Machine-learning estimates, not calculations

{"compound": "3C-carborundum", "system": "v_Si-mediated In_Si diffusion, singly negative", "method": "surrogate HSE", "migration barrier [eV]": 5.25}
{"compound": "zinc-blende boron monoarsenide", "system": "H hopping between interstitial positions, singly negative", "method": "ML-predicted HSE", "migration barrier [eV]": 1.12}
{"compound": "rutile titanium(IV) oxide", "system": "v_O-mediated F_O diffusion, singly positive", "method": "ML-predicted r²SCAN", "migration barrier [eV]": 1.71}